Estimates for ideal, clean interfaces

Pm-3m YZn(100) on Pm-3m SmRh(111) was studied in ML-r2SCAN+rVV10, where its W_sep equals 3.32 J/m2.
Within ML-r2SCAN+rVV10, the hexagonal Co(0001)/tetragonal SnO2(110) interface (remark: this method failed a lab check: work of separation) is found to have a W_sep of 1.63 J/m2.
Within ML-r2SCAN+rVV10, the orthorhombic VB(111)/orthorhombic CuTe(001) interface is found to have a W_sep of 1.15 J/m2.
Ce(111) on BaO(001) (rock salt structure) was studied in ML-r2SCAN+rVV10 (remark: this method failed a lab check: a work of adhesion's change between two substrates), where its W_sep equals 1.31 J/m2.
the cubic CoAl(100)/tetragonal MnPt(101) interface was studied in ML-r2SCAN+rVV10, where its W_sep equals 4.69 J/m2.
Within ML-r2SCAN+rVV10, Fm-3m Pd(100) on P4/nmm PbClF(001) (remark: this method failed a lab check: work of separation) is found to have a W_sep of 0.8 J/m2.
Within ML-r2SCAN+rVV10, Au(001) on ZnO(11−20) (wurtzite structure) (remark: this method failed a lab check: a work of adhesion's change between two substrates) is found to have a W_sep of 1.14 J/m2.
Pm-3m TiTc(111) on I4/mcm CuAl2(110) was studied in ML-r2SCAN+rVV10, where its W_sep equals 4.3 J/m2.
the cubic Ag(111)/tetragonal Ta5Ge3(101) interface was studied in ML-r2SCAN+rVV10, where its W_sep equals 2.41 J/m2.
Within ML-r2SCAN+rVV10, Fm-3m TiN(100) on Immm V3B4(110) is found to have a W_sep of 3.81 J/m2.
the cubic Ni(100)/orthorhombic YScO3(001) interface was studied in ML-r2SCAN+rVV10 (remark: this method failed a lab check: work of separation), where its W_sep equals 1.85 J/m2.
P4/nmm Ta2Se(001) on Cmcm Ta3N5(110) was studied in ML-r2SCAN+rVV10 (remark: this method failed a lab check: work of separation), where its W_sep equals 0.52 J/m2.
Within ML-r2SCAN+rVV10, the tetragonal MoB(001)/hexagonal AlB2(10-11) interface is found to have a W_sep of 2.99 J/m2.
the cubic Ba3SnO(110)/cubic AlAs(100) interface was studied in ML-r2SCAN+rVV10 (remark: this method failed a lab check: work of separation), where its W_sep equals 1.29 J/m2.
Pm-3m PdCu3(110) on Fm-3m CaF2(110) was studied in ML-r2SCAN+rVV10 (remark: this method failed a lab check: work of separation), where its W_sep equals 1.02 J/m2.
I4/mmm NbGa3(001) on Cmcm TaB(010) was studied in ML-r2SCAN+rVV10, where its W_sep equals 4.41 J/m2.